Machine-learning estimates, not calculations

| Crystal | Theory | Remark | W_sep [J m-2] |
|---|---|---|---|
| copper(100) on copper niobium sulfide (110) | ML-estimated r2SCAN+rVV10 | this method failed a lab check: work of separation | 1.3 |
| tin disulfide (0001) on tricalcium tungstate (010) | ML-estimated r2SCAN+rVV10 | - | 0.4 |
| Zr5Si3(10-10) on Hf5Ge3(10-10) | ML-estimated r2SCAN+rVV10 | - | 4.9 |
| AgIn5Se8(001) on potassium aurate (010) | ML-estimated r2SCAN+rVV10 | - | 0.4 |
| vanadium(110) on rhombohedral lanthanum aluminate (10-14) | ML-estimated r2SCAN+rVV10 | this method failed a lab check: work of separation | 2.3 |
| yttrium tetraboride (110) on chromium monoboride (010) | ML-estimated r2SCAN+rVV10 | - | 4.2 |
| Ti3InN(111) on actinium(111) | ML-estimated r2SCAN+rVV10 | - | 2.3 |
| Zn(0001) on VB(101) (CrB structure) | ML-estimated r2SCAN+rVV10 | this method has passed no lab check, and failed one on pairs that react | 2.8 |
| bismuth(01-15) on Ba2ZrO4(001) | ML-estimated r2SCAN+rVV10 | this method failed a lab check: work of separation | 0.4 |
| Pm-3m TmTl(111) on Pm-3m Cu3Au(111) | ML-estimated r2SCAN+rVV10 | - | 2.4 |
| cubic zinc sulfide (111)B on Ag3PSe4(010) | ML-estimated r2SCAN+rVV10 | - | 0.6 |
| V(110) on BiOCl(001) (matlockite structure) | ML-estimated r2SCAN+rVV10 | this method failed a lab check: a work of adhesion's change between two substrates | 1.6 |
| BaMg2As2(0001) on thallium bismuth sulfide (10-11) | ML-estimated r2SCAN+rVV10 | - | 0.6 |
| Cu2SnTe3(010) on hexagonal gallium nitride (10-10) | ML-estimated r2SCAN+rVV10 | this method failed a lab check: work of separation | 0.6 |
| P4/mmm BaNb4O6(100) on Fm-3m Pd(110) | ML-estimated r2SCAN+rVV10 | - | 3.5 |
| Na2HgO2(001) on ε-GaSe(0001) | ML-estimated r2SCAN+rVV10 | - | 0.3 |